# Machine-learning estimates for real and hypothetical materials (not simulated directly)

Task: estimate the ML-r2SCAN result for BaTi₂Tc₃ intermetallic (space group P4/nmm).
Answer: predicted energy gap including spin-orbit interaction 0.00 eV